Output of a DFT surrogate for real and hypothetical materials (not simulated directly).

crystal & symmetry & system & theory & remark & transition level above valence band (0/-1) [eV] \\
\hline
BaBi$_2$SnS$_6$ & R3 & Mn on the Ba site & ML-hybrid DFT (HSE06) & further charges may be stable & 1.31 \\
Sc$_4$CO$_4$ & Cmc2$_1$ & antisite C on the Sc sublattice & ML-r2SCAN with HSE06 band edges & further charges may be stable & 1.65 \\